Estimates for ideal, clean interfaces

Crystal, Method, Remark, Work of separation [J/m²]
fcc Pd (100)/tetragonal Bi2O2Se (103) interface, ML-predicted r²SCAN+rVV10, this method failed a lab check: work of separation, 1.79
cubic MgPd (100)/oP10-CrB4 (100) interface, ML-predicted r²SCAN+rVV10, -, 3.25
Sr (111) deposited on TaC (001), ML-predicted r²SCAN+rVV10, "this method has passed no lab check, and failed one on pairs that react", 1.45
Pbam Y4C5(010) on Pm-3m MgAu(110), ML-predicted r²SCAN+rVV10, -, 1.82
C15 HfMo2 (111)/CsCl-type TmTl (111) interface, ML-predicted r²SCAN+rVV10, -, 3.73
orthorhombic K2Se3 (010)/cubic KBr (100) interface, ML-predicted r²SCAN+rVV10, -, 0.29
Re (0001) deposited on Ti2N (111), ML-predicted r²SCAN+rVV10, "this method has passed no lab check, and failed one on pairs that react", 3.95
Cu3Au (111) deposited on ZrSi2 (001), ML-predicted r²SCAN+rVV10, "this method has passed no lab check, and failed one on pairs that react", 2.66
tetragonal CuAu (101)/TaN (10-10) [P-62m] interface, ML-predicted r²SCAN+rVV10, -, 2.94
bcc W (110)/trigonal BiPO4 (10-10) interface, ML-predicted r²SCAN+rVV10, this method failed a lab check: work of separation, 1.68
Pm-3m TmIn3(110) on P42/mnm TiO2(110), ML-predicted r²SCAN+rVV10, this method failed a lab check: work of separation, 1.61
Ba (110) deposited on C-terminated Ti3AlC (001), ML-predicted r²SCAN+rVV10, "this method has passed no lab check, and failed one on pairs that react", 1.45
Rh (001) deposited on Zr-terminated Zr2SnC (0001), ML-predicted r²SCAN+rVV10, "this method has passed no lab check, and failed one on pairs that react", 5.55
Pm-3m FeCo(110) on P63/mmc Nb2GaC(0001), ML-predicted r²SCAN+rVV10, -, 5.11
cubic PrB6 (111)/hexagonal YB2 (11-20) interface, ML-predicted r²SCAN+rVV10, -, 2.4
P63/mmc Dy(10-11) on P-3m1 SrZn2As2(0001), ML-predicted r²SCAN+rVV10, this method failed a lab check: work of separation, 2.11